Machine-learning estimates, not calculations

ML-predicted r2SCAN+rVV10 gives cubic Fe(111) on rhombohedral NaHoS2(0001) (remark: this method failed a lab check: work of separation) a work of separation of 1.2 J/m².

ML-predicted r2SCAN+rVV10 predicts that Fm-3m Fe3Si(111) on Im-3m Nb(100) has a work of separation of 4.8 J/m².

ML-predicted r2SCAN+rVV10 gives cubic ZnS(100) on orthorhombic Sb2S3(100) a work of separation of 0.4 J/m².

ML-predicted r2SCAN+rVV10 predicts that tetragonal V3B2(100) on cubic Cu3Au(110) has a work of separation of 4.1 J/m².

ML-predicted r2SCAN+rVV10 gives a Ga(010)/TaN-terminated TaN(0001) (ε-TaN type) stack (remark: this method has passed no lab check, and failed one on pairs that react) a work of separation of 1.6 J/m².

ML-predicted r2SCAN+rVV10 predicts that a Fe(110)/TiSi2(111) (C49 type) stack (remark: this method has passed no lab check, and failed one on pairs that react) has a work of separation of 4 J/m².

ML-predicted r2SCAN+rVV10 gives Fm-3m TiN(100) on Fm-3m LaTe(100) a work of separation of 0.9 J/m².

ML-predicted r2SCAN+rVV10 predicts that rhombohedral Ga2O3(10-11) on tetragonal Sr4P2O(001) has a work of separation of 1.7 J/m².

ML-predicted r2SCAN+rVV10 predicts that R-3m RbNdO2(10-14) on Fm-3m Rb2Se(110) has a work of separation of 0.4 J/m².

ML-predicted r2SCAN+rVV10 predicts that cubic TiC(100) on perovskite YScO3(100) (remark: this method failed a lab check: work of separation) has a work of separation of 1.8 J/m².

ML-predicted r2SCAN+rVV10 gives cubic YB12(100) on CsCl-type HoHg(110) a work of separation of 2.9 J/m².

ML-predicted r2SCAN+rVV10 predicts that I-4 ZnAl2Se4(100) on Fm-3m AgCl(100) has a work of separation of 0.3 J/m².